# Values estimated by a neural network for known or invented materials (not simulated directly)

Calculations on La2SeO6 (C2/c) (at 300 K) with ML-r2SCAN yield a lattice contribution to thermal conductivity in the isotopically pure limit of 3.5 W/m-K.
With ML-r2SCAN, we obtain for ZrBa4Sb4 (P2_1, #4) a lattice contribution to the thermal conductivity at 300 K (directional average, single isotope per element, r2SCAN + BTE) of 0.66 W/m-K.
Calculations on ZnInLaO4 (Imma) (at 300 K) with ML-r2SCAN yield a lattice contribution to thermal conductivity in the isotopically pure limit of 4.8 W/m-K.
Calculations on CuRbSe4 (P2_12_12_1, #19) (temperature: 300) with ML-r2SCAN yield a lattice contribution to the thermal conductivity at 300 K (directional average, single isotope per element, r2SCAN + BTE) of 0.58 W/m-K.
With ML-r2SCAN, we obtain for Sr5As3O12Cl apatite (at 300 K) a lattice contribution to thermal conductivity in the isotopically pure limit of 1.14 W/m-K.
With ML-r2SCAN, we obtain for cadmium perrhenate (P-3m1, #164) (at 300 K) a lattice contribution to thermal conductivity in the isotopically pure limit of 1.45 W/m-K.
With ML-r2SCAN, we obtain for Ge2SiO4 (I-42d, #122) (at 300 K) a lattice contribution to thermal conductivity in the isotopically pure limit of 3.02 W/m-K.
Calculations on AlSc3Ca2Si2O12 (F-43m, #216) (at 300 K) with ML-r2SCAN yield a lattice contribution to thermal conductivity in the isotopically pure limit of 5.7 W/m-K.
Calculations on Rh5Ta4As5 (I-4, #82) (at 300 K) with ML-r2SCAN yield a lattice contribution to thermal conductivity in the isotopically pure limit of 13.7 W/m-K.
Calculations on Ba7SnSb6O18 (R-3, #148) (at 300 K) with ML-r2SCAN yield a lattice contribution to thermal conductivity in the isotopically pure limit of 0.99 W/m-K.
Calculations on ordered Mg0.5Zn0.5S (P3m1, #156) (at 300 K) with ML-r²SCAN+rVV10 yield a lattice contribution to thermal conductivity in the isotopically pure limit of 19.2 W/m-K.
With ML-r2SCAN, we obtain for In5La3O12 (Pm, #6) a lattice contribution to the thermal conductivity at 300 K (directional average, single isotope per element, r2SCAN + BTE) of 3.9 W/m-K.
Calculations on ordered BaSe0.5S0.5 (Pmmn, #59) (at 300 K) with ML-r²SCAN+rVV10 yield a lattice contribution to thermal conductivity in the isotopically pure limit of 5.2 W/m-K.
Calculations on Sc6IrO12 (R-3) (at 300 K) with ML-r²SCAN+rVV10 yield a lattice contribution to thermal conductivity in the isotopically pure limit of 6.3 W/m-K.
Calculations on LaFeSe3 (R3c) (at 300 K) with ML-r²SCAN+U yield a lattice contribution to thermal conductivity in the isotopically pure limit of 1.17 W/m-K.
Calculations on Ga2Ca3As2S2 (P6_3/mmc, #194) with ML-r2SCAN yield a lattice contribution to the thermal conductivity at 300 K (directional average, single isotope per element, r2SCAN + BTE) of 5.9 W/m-K.
With ML-r2SCAN, we obtain for Ba2SbI (R-3m, #166) a lattice contribution to the thermal conductivity at 300 K (directional average, single isotope per element, r2SCAN + BTE) of 1.46 W/m-K.
Calculations on Mn7ZnO8 (Cmc2_1, #36) (temperature: 300) with ML-r2SCAN yield a lattice contribution to the thermal conductivity at 300 K (directional average, single isotope per element, r2SCAN + BTE) of 11.5 W/m-K.
With ML-r²SCAN+U, we obtain for KVS2Se8 (R-3, #148) (at 300 K) a lattice contribution to thermal conductivity in the isotopically pure limit of 0.48 W/m-K.
Calculations on Bi6TeO12 (Pnnm) (temperature: 300) with ML-r2SCAN yield a lattice contribution to the thermal conductivity at 300 K (directional average, single isotope per element, r2SCAN + BTE) of 1.59 W/m-K.
Calculations on ordered ZnSn0.5Si0.5P2 (I-4, #82) with ML-r²SCAN+rVV10 yield a lattice contribution to the thermal conductivity at 300 K (directional average, single isotope per element, r2SCAN + BTE) of 29.3 W/m-K.
With ML-r2SCAN, we obtain for Mg3Pb2Ca2Na2Ge4S16 (I-42d, #122) a lattice contribution to the thermal conductivity at 300 K (directional average, single isotope per element, r2SCAN + BTE) of 0.51 W/m-K.
With ML-r2SCAN, we obtain for TiAcKO4 (P2_1/c, #14) (temperature: 300) a lattice contribution to the thermal conductivity at 300 K (directional average, single isotope per element, r2SCAN + BTE) of 1.50 W/m-K.
Calculations on CeSrAsP (P2, #3) (temperature: 300) with ML-r²SCAN+rVV10 yield a lattice contribution to the thermal conductivity at 300 K (directional average, single isotope per element, r2SCAN + BTE) of 7.0 W/m-K.
Calculations on BiCsO2 (C2/c, #15) (at 300 K) with ML-r2SCAN yield a lattice contribution to thermal conductivity in the isotopically pure limit of 1.41 W/m-K.
With ML-r²SCAN+rVV10, we obtain for TiHfPoSeS7 (P2_1/c, #14) a lattice contribution to the thermal conductivity at 300 K (directional average, single isotope per element, r2SCAN + BTE) of 2.58 W/m-K.
Calculations on SiS3 (Cm, #8) (at 300 K) with ML-r²SCAN+rVV10 yield a lattice contribution to thermal conductivity in the isotopically pure limit of 5.2 W/m-K.
With ML-r2SCAN, we obtain for BaSiN2 (Pmc2_1, #26) a lattice contribution to the thermal conductivity at 300 K (directional average, single isotope per element, r2SCAN + BTE) of 8.0 W/m-K.
Calculations on LiBTe2 (I-42d) with ML-r²SCAN+rVV10 yield a lattice contribution to the thermal conductivity at 300 K (directional average, single isotope per element, r2SCAN + BTE) of 7.0 W/m-K.
Calculations on SnBi4S7 (P-3m1, #164) with ML-r²SCAN+rVV10 yield a lattice contribution to the thermal conductivity at 300 K (directional average, single isotope per element, r2SCAN + BTE) of 1.63 W/m-K.
With ML-r2SCAN, we obtain for CaAgAs (Pnma) (at 300 K) a lattice contribution to thermal conductivity in the isotopically pure limit of 1.23 W/m-K.
Calculations on Ga4Co2O9 (C2/m, #12) with ML-r2SCAN yield a lattice contribution to the thermal conductivity at 300 K (directional average, single isotope per element, r2SCAN + BTE) of 25.4 W/m-K.